{"compound": "I-42d CuAlS2(110)/P4_2/mcm AgTaF6(001) interface", "method": "ML-r²SCAN+rVV10", "remark": "this method failed a lab check", "work of separation per unit area [J m-2]": 0.72}
{"compound": "Cmc2_1 Ge2ON2(110)/P6_3mc GaN(10-10) interface", "method": "ML-r²SCAN+rVV10", "remark": "this method failed a lab check", "work of separation per unit area [J m-2]": 2.43}
{"compound": "P6_3/mmc Re(10-10)/Ia-3 Gd2O3(110) interface", "method": "ML-r²SCAN+rVV10", "remark": "this method failed a lab check", "work of separation per unit area [J m-2]": 1.95}
{"compound": "P2_1/c Pd7Se2(001)/Cmcm Sr2Ta2O7(010) interface", "method": "ML-r²SCAN+rVV10", "remark": "this method failed a lab check", "work of separation per unit area [J m-2]": 0.88}
{"compound": "F-43m InAs(100)/C2/m Ni3Sn4(001) interface", "method": "ML-r²SCAN+rVV10", "remark": "this method failed a lab check", "work of separation per unit area [J m-2]": 1.51}
{"compound": "P-3m1 PdTe2(0001)/I-42d AgAlS2(101) interface", "method": "ML-r²SCAN+rVV10", "remark": "this method failed a lab check", "work of separation per unit area [J m-2]": 0.45}
{"compound": "F-43m ZnS(110)/P6_3/mmc MgMoN2(10-12) interface, lattice match 2", "method": "ML-r²SCAN+rVV10", "remark": "this method failed a lab check", "work of separation per unit area [J m-2]": 1.04}
{"compound": "Fm-3m Cu(110)/P-43m Cu3TaS4(110) interface", "method": "ML-r²SCAN+rVV10", "remark": "this method failed a lab check", "work of separation per unit area [J m-2]": 1.47}
{"compound": "P-4m2 AlGaAs2(100) [zincblende (110)]/Ia-3 Lu2O3(110) interface", "method": "ML-r²SCAN+rVV10", "remark": "this method failed a lab check", "work of separation per unit area [J m-2]": 1.16}
{"compound": "Pnma NaMgF3(101)/F-43m ZnSe(110) interface", "method": "ML-r²SCAN+rVV10", "remark": "this method failed a lab check", "work of separation per unit area [J m-2]": 0.46}
{"compound": "Fm-3m Pt(100) on P-3m1 CaMg2N2(0001)", "method": "ML-r²SCAN+rVV10", "remark": "this method failed a lab check", "work of separation per unit area [J m-2]": 2.12}
{"compound": "P4_2/mnm TiO2(100)/Pna2_1 CdP2(100) interface", "method": "ML-r²SCAN+rVV10", "remark": "this method failed a lab check", "work of separation per unit area [J m-2]": 0.49}
{"compound": "Fm-3m Rh(100) on Pnma Ru4Si3(001)", "method": "ML-r²SCAN+rVV10", "remark": "this method failed a lab check", "work of separation per unit area [J m-2]": 5.06}
{"compound": "C2/m TaSb2(20-1)/I-42d ZnGeAs2(110) interface", "method": "ML-r²SCAN+rVV10", "remark": "this method failed a lab check", "work of separation per unit area [J m-2]": 0.87}
{"compound": "I-42d CuPN2(100)/P-3c1 Mg4Nb2O9(0001) interface", "method": "ML-r²SCAN+rVV10", "remark": "this method failed a lab check", "work of separation per unit area [J m-2]": 1.21}
{"compound": "Fm-3m Ag(111)/Fm-3m VH2(111) interface", "method": "ML-r²SCAN+rVV10", "remark": "this method failed a lab check", "work of separation per unit area [J m-2]": 1.68}
{"compound": "R-3m PtCoO2(01-12)/Pnma SrSnO3(001) interface, lattice match 2", "method": "ML-r²SCAN+rVV10", "remark": "this method failed a lab check", "work of separation per unit area [J m-2]": 1.71}
{"compound": "P4_2/mcm AgTaF6(001)/Pmc2_1 AlInN2(010) [wurtzite (10-10)] interface", "method": "ML-r²SCAN+rVV10", "remark": "this method failed a lab check", "work of separation per unit area [J m-2]": 1.20}
{"compound": "Im-3m Fe(111)/Pmc2_1 AlGaN2(010) [wurtzite (10-10)] interface, lattice match 2", "method": "ML-r²SCAN+rVV10", "remark": "this method failed a lab check", "work of separation per unit area [J m-2]": 2.59}
{"compound": "C2/m NbAs2(001) on C2/m Ga2O3(100)", "method": "ML-r²SCAN+rVV10", "remark": "this method failed a lab check", "work of separation per unit area [J m-2]": 1.32}
{"compound": "Fm-3m LaS(100)/Fm-3m BaO(100) interface", "method": "ML-r²SCAN+rVV10", "remark": "this method failed a lab check", "work of separation per unit area [J m-2]": 0.76}
{"compound": "I4/m Nb5Se4(100)/Fm-3m Au(110) interface", "method": "ML-r²SCAN+rVV10", "remark": "this method failed a lab check", "work of separation per unit area [J m-2]": 1.15}
{"compound": "Immm K2PtS2(011)/I-42d CuInSe2(101) interface", "method": "ML-r²SCAN+rVV10", "remark": "this method failed a lab check", "work of separation per unit area [J m-2]": 0.44}
{"compound": "R3m RbIO3(11-20)/Cmcm Ta3N5(110) interface", "method": "ML-r²SCAN+rVV10", "remark": "this method failed a lab check", "work of separation per unit area [J m-2]": 0.88}
{"compound": "F-43m AlAs(110) on P42/mmc PtS(001), fit 2", "method": "ML-r²SCAN+rVV10", "remark": "this method failed a lab check", "work of separation per unit area [J m-2]": 0.87}
{"compound": "Pn-3m Cu2O(110)/R-3m KTbS2(10-14) interface", "method": "ML-r²SCAN+rVV10", "remark": "this method failed a lab check", "work of separation per unit area [J m-2]": 1.39}
{"compound": "P-3m1 MgBr2(0001)/Fd-3m Si(100) interface, lattice match 3", "method": "ML-r²SCAN+rVV10", "remark": "this method failed a lab check", "work of separation per unit area [J m-2]": 0.21}
{"compound": "Fm-3m Al(111)/Im-3m Fe(111) interface", "method": "ML-r²SCAN+rVV10", "remark": "this method failed a lab check", "work of separation per unit area [J m-2]": 3.93}
{"compound": "P-4m2 Ga2AsP(100) [zincblende (110)]/Cc Cu2GeSe3(010) interface", "method": "ML-r²SCAN+rVV10", "remark": "this method failed a lab check", "work of separation per unit area [J m-2]": 1.62}
{"compound": "Pa-3 SrN2O6(110)/F-43m LiZnN(110) interface", "method": "ML-r²SCAN+rVV10", "remark": "this method failed a lab check", "work of separation per unit area [J m-2]": 0.63}
{"compound": "R3m GeTe(11-20) on R-3m KSmS2(0001)", "method": "ML-r²SCAN+rVV10", "remark": "this method failed a lab check", "work of separation per unit area [J m-2]": 0.24}
{"compound": "R-3m MgAl2Se4(0001)/R-3m Ca2PI(10-14) interface", "method": "ML-r²SCAN+rVV10", "remark": "this method failed a lab check", "work of separation per unit area [J m-2]": 0.25}